Estimates for ideal, clean interfaces

Task: estimate the ML-predicted r2SCAN+rVV10 result for a monoclinic TaTe₂(201̄)/monoclinic La₂SiO₅(101̄) stack (remark: this method failed a lab check: work of separation).
Answer: work of separation (WoS) 0.45 J m-2

Task: estimate the ML-predicted r2SCAN+rVV10 result for Pnma Sr3SiO(100) on Pbam Pb3O4(100).
Answer: work of separation (WoS) 1.64 J m-2

Task: estimate the ML-predicted r2SCAN+rVV10 result for a bcc Cr(100)/orthorhombic CaTi₂O₄(001) stack.
Answer: work of separation (WoS) 2.09 J m-2

Task: estimate the ML-predicted r2SCAN+rVV10 result for R-3c Ga2O3(01-12) on R-3m BaTiF6(10-10).
Answer: work of separation (WoS) 0.74 J m-2

Task: estimate the ML-predicted r2SCAN+rVV10 result for Cmcm TiSi2(010) on I4/mcm BaTe2(112) (remark: this method failed a lab check: work of separation).
Answer: work of separation (WoS) 1.54 J m-2

Task: estimate the ML-predicted r2SCAN+rVV10 result for P63/mmc Tm(0001) on P63/mmc V2GaC(0001).
Answer: work of separation (WoS) 3.68 J m-2

Q: What does ML-predicted r2SCAN+rVV10 give for Pm-3n Nb3Au(110) on R-3m CdCN2(01-12) (remark: this method failed a lab check: work of separation)?
A: The work of separation (WoS) is 2.47 J m-2.

Task: estimate the ML-predicted r2SCAN+rVV10 result for a tetragonal CoPt(100)/cubic HgF₂(110) stack (remark: this method failed a lab check: work of separation).
Answer: work of separation (WoS) 2.45 J m-2

Q: What does ML-predicted r2SCAN+rVV10 give for R-3m Ti5Al2C3(0001) on P6/mmm LaZn5(10-10)?
A: The work of separation (WoS) is 3.27 J m-2.

Task: estimate the ML-predicted r2SCAN+rVV10 result for Fm-3m Rh2P(111) on I41/a CaZnF4(112) (remark: this method failed a lab check: work of separation).
Answer: work of separation (WoS) 0.77 J m-2

Q: What does ML-predicted r2SCAN+rVV10 give for P63/mmc Os(10-11) on Fm-3m Na2Se(110) (remark: this method failed a lab check: work of separation)?
A: The work of separation (WoS) is 1.37 J m-2.

Q: What does ML-predicted r2SCAN+rVV10 give for a cubic InAs(111)A/hexagonal SrIn₂P₂(0001) stack?
A: The work of separation (WoS) is 1.2 J m-2.

Q: What does ML-predicted r2SCAN+rVV10 give for a trigonal AgScSe₂(0001)/hexagonal Si₃N₄(0001) stack?
A: The work of separation (WoS) is 1.5 J m-2.

Q: What does ML-predicted r2SCAN+rVV10 give for a cubic ScB₁₂(110)/cubic LaPd₃(111) stack?
A: The work of separation (WoS) is 3.17 J m-2.

Task: estimate the ML-predicted r2SCAN+rVV10 result for a rhombohedral CaSnF₆(011̄2)/cubic CsAu(110) stack.
Answer: work of separation (WoS) 0.49 J m-2

Task: estimate the ML-predicted r2SCAN+rVV10 result for Fm-3m Rh(111) on Pnma PdSi(101).
Answer: work of separation (WoS) 3.83 J m-2

Q: What does ML-predicted r2SCAN+rVV10 give for a cubic LaRu₂(111)/tetragonal SnO₂(110) stack (remark: this method failed a lab check: work of separation)?
A: The work of separation (WoS) is 2.36 J m-2.

Task: estimate the ML-predicted r2SCAN+rVV10 result for Pt(001) on top of NiSi₂(110) (remark: this method has passed no lab check, and failed one on pairs that react).
Answer: interfacial cleavage energy 4.43 J m-2

Q: What does ML-predicted r2SCAN+rVV10 give for Fm-3m Ir(111) on R-3 Te4O9(0001) (remark: this method failed a lab check: work of separation)?
A: The work of separation (WoS) is 1.29 J m-2.

Q: What does ML-predicted r2SCAN+rVV10 give for a hexagonal perovskite Ba₅Nb₄O₁₅(0001)/rhombohedral Ba₃As₂O₈(0001) stack?
A: The work of separation (WoS) is 1.52 J m-2.

Q: What does ML-predicted r2SCAN+rVV10 give for Im-3 IrSb3(110) on F-43m BAs(110)?
A: The work of separation (WoS) is 1.56 J m-2.

Q: What does ML-predicted r2SCAN+rVV10 give for an orthorhombic Ir₃Si₄(100)/tetragonal SrWO₄(001) stack (remark: this method failed a lab check: work of separation)?
A: The work of separation (WoS) is 1.1 J m-2.

Q: What does ML-predicted r2SCAN+rVV10 give for P21/c ZrO2(11-1) on Cmc21 Ge2ON2(110)?
A: The work of separation (WoS) is 1.53 J m-2.

Task: estimate the ML-predicted r2SCAN+rVV10 result for a hexagonal Ti₂InN(0001)/anti-ThCr2Si2-type Gd₂BiO₂(101) stack.
Answer: work of separation (WoS) 2.95 J m-2

Q: What does ML-predicted r2SCAN+rVV10 give for a monoclinic TaSb₂(001)/hexagonal WB₂(0001) stack?
A: The work of separation (WoS) is 4.49 J m-2.

Q: What does ML-predicted r2SCAN+rVV10 give for P4/mmm FePt(101) on R-3c TeO3(01-12) (remark: this method failed a lab check: work of separation)?
A: The work of separation (WoS) is 2.45 J m-2.

Q: What does ML-predicted r2SCAN+rVV10 give for a γ-Ni(110)/orthorhombic KCuO₂(110) stack (remark: this method failed a lab check: work of separation)?
A: The work of separation (WoS) is 1.46 J m-2.

Q: What does ML-predicted r2SCAN+rVV10 give for Ag(111) on top of ZrSi(210) (remark: this method has passed no lab check, and failed one on pairs that react)?
A: The interfacial cleavage energy is 2.14 J m-2.

Task: estimate the ML-predicted r2SCAN+rVV10 result for Pb(111) on top of TiSi(110) (remark: this method has passed no lab check, and failed one on pairs that react).
Answer: interfacial cleavage energy 1.31 J m-2

Task: estimate the ML-predicted r2SCAN+rVV10 result for P63mc AlN(11-20) on C2/c Nb2O5(001).
Answer: work of separation (WoS) 1.28 J m-2

Task: estimate the ML-predicted r2SCAN+rVV10 result for a trigonal SrMg₂As₂(101̄1)/cubic SrS(100) stack.
Answer: work of separation (WoS) 0.88 J m-2

Task: estimate the ML-predicted r2SCAN+rVV10 result for a tetragonal Cu₂S(101)/tetragonal K₂MgH₄(001) stack.
Answer: work of separation (WoS) 0.62 J m-2